Machine-learning estimates, not calculations

Compound; Functional; Remark; W_sep [J/m2]
P6_3/mmc Ti2AlC(0001)/Pnnm copper diselenide (010) junction; surrogate r²SCAN+rVV10; -; 3.97
R-3 BaSnF6(11-20) on I-42d CuAlS2(101); surrogate r²SCAN+rVV10; -; 0.89
R-3c Ti2O3(0001) on Fm-3m Li2Te(111); surrogate r²SCAN+rVV10; this method failed a lab check: work of separation; 0.41
Pbam Y4C5(010) on R-3m NaInS2(10-11); surrogate r²SCAN+rVV10; this method failed a lab check: work of separation; 1.77
P6/mmm NbAu2(11-20)/R-3m gallium germanium telluride (0001) junction; surrogate r²SCAN+rVV10; this method failed a lab check: work of separation; 0.97
I4/mmm Sr4P2O(101)/P-3m1 CaMg2Bi2(10-11) junction; surrogate r²SCAN+rVV10; -; 1.25
P4/nmm tungsten trioxide (001)/Pnma strontium hafnate (101) junction; surrogate r²SCAN+rVV10; -; 0.54
Fd-3m YNi2(100)/Fm-3m copper(100) junction; surrogate r²SCAN+rVV10; -; 3.52